* trigonal Mn3Ga2Ge3O12 in P3m1: ML-r2SCAN+U E_form -2.02 eV/atom
* C2H6Cl3O2Ta in P-1: ML-r2SCAN+rVV10 estimated energy band gap 3.48 eV
* Fm-3m TiN(100) on Pca21 HfO2(100), fit 2: ML-r2SCAN+rVV10 with HSE06 band edges (remark: this method failed a lab check) φBn 1.48 eV
* boron oxide (01−11) covered by ruthenium(0001): ML-r2SCAN+rVV10 with HSE06 band edges φBn 3.37 eV
* Sc3In/O-terminated diamond(100) stack: ML-r2SCAN with HSE06 band edges (remark: this method failed a lab check) φBn 3.26 eV
* triclinic C10H24AlNO in P-1, (1-10) surface, from the bulk band edges: ML-HSE06 IP 5.33 eV
* tetragonal ZnAu2O4 in I4_1/a, (100) surface: ML-r2SCAN IP 6.44 eV
* dimolybdenum nitride (001) grown on potassium sulfide (111): ML-r2SCAN+rVV10 (remark: this method failed a lab check) work of separation W_sep 0.50 J m-2
* monoclinic CsAsSe3 in P2_1: ML-r2SCAN E_form -0.60 eV/atom
* triclinic In3TlAl8P12 in P1: ML-DD-RSH-CAM with spin-orbit coupling estimated energy band gap 2.30 eV
* stack of two AlGeTe3 monolayers: ML-r2SCAN+rVV10 (remark: this method failed a lab check) ideal work of separation 0.249 J m-2
* monolayer GaSe on Os(10-10): ML-r2SCAN+rVV10 unrelaxed work of adhesion 1.21 J m-2
* rhombohedral Ti3WN6 in R3: ML-r2SCAN, quasi-harmonic to first order r²SCAN orientation-averaged coefficient of linear thermal expansion at 300 K 7.5 ppm/°C
* monoclinic Ca2SiGe2N2O5 in Cc: ML-r2SCAN0 (remark: without LO-TO splitting) highest Γ-point phonon frequency 1043 cm^-1
* trigonal NiTi5Sn18O36 in P3: ML-r2SCAN+U bulk elastic modulus 51.5 GPa
* cadmium fluoride (110)/bismuth stannate (110) heterojunction: ML-r2SCAN+rVV10 with HSE06 band edges valence-band offset (film minus the substrate) -2.21 eV
* triclinic Sc12Zr5S18 in P-1: ML-r2SCAN G-modulus 59 GPa
* glassy In2O3–ZnO–SnO2 (31.6 mol% In2O3, 55.3 mol% ZnO, 13.2 mol% SnO2): ML-r2SCAN (remark: a learned potential made the glass) static relative permittivity 15.0
* Sn in Co at 550 K: ML-r2SCAN ΔG_seg (bulk → GB) -0.65 eV
* hexagonal Dy10Si3Sb3 in P-62m, (20-21) surface: ML-r2SCAN work function 3.41 eV
* hexagonal Pd5AuTa3 in P6_3/mcm: ML-r2SCAN plasma frequency ωp 3.14 eV
* Ga3AlSe4 in P3m1, Se vacancy: ML-HSE06 (remark: further charges may be stable) (-/0) CTL above the VBM 1.19 eV
* F-43m BeTe(110) on R3m Sb2TeSe2(0001): ML-r2SCAN+rVV10 with HSE06 band edges valence-band offset (film minus the substrate) -0.38 eV
* monolayer α-In2Se3 (tetrahedral In down) on Ru(10-11): ML-r2SCAN+rVV10 with HSE06 band edges (remark: this method failed a lab check) φBn 0.25 eV
* a-SiO2/a-HfO2 interface with Sn–Rb oxide interlayer (cation ratio 75:25): ML-r2SCAN (remark: a learned potential made the glass; this method failed a lab check; the HfO2 is largely crystalline) ΔVt -0.588 V
* Ti5ZnAs in P-43m: ML-r2SCAN G-modulus 59 GPa
* Li2MnTiS4 in Pna21: ML-r2SCAN G-modulus 13.0 GPa
* amorphous Ti41Zn36Mg17Ta6 oxide: ML-r2SCAN+rVV10 (remark: a learned potential made the glass) tensile modulus 111 GPa
* β-Al1.25In0.25Ga0.5O3/β-Al0.5In0.25Ga1.25O3 interface, (−201) orientation, at the in-plane lattice constant of β-AlGaO3: an ML model of a dielectric-dependent hybrid + spin-orbit coupling (remark: this method failed a lab check) valence-band offset (first layer minus the second layer) -0.28 eV
* hexagonal Zr2Rh3Ge in P6_3/mmc: ML-r2SCAN G-modulus 81 GPa
* orthorhombic Te5Pd6RuW2 in Pmm2: ML-r2SCAN plasma frequency ωp 2.41 eV
* PbLu2S4 in Pnma, interstitial S, in the growth that favours it most: ML-r2SCAN+rVV10 with HSE06 band edges (remark: further charges may be stable) defect formation energy E^f for a mid-gap Fermi level 1.09 eV